Estimated by a model fitted to DFT

When the cubic ThSe(100)/cubic TbAs(100) interface is calculated with ML-estimated r2SCAN+rVV10, the work of interfacial separation is 1.47 J m-2.
When Fm-3m Co2FeAl(110) on Pm-3m HoTl(100) is calculated with ML-estimated r2SCAN+rVV10, the work of interfacial separation is 3.23 J m-2.
We ran ML-estimated r2SCAN+rVV10 on the tetragonal In(101)/cubic YB6(110) interface and found that its work of interfacial separation is 1.6 J m-2.
When the hexagonal Ti(10-11)/rhombohedral MgTiO3(01-12) interface is calculated with ML-estimated r2SCAN+rVV10 (remark: this method failed a lab check: work of separation), the work of interfacial separation is 2.59 J m-2.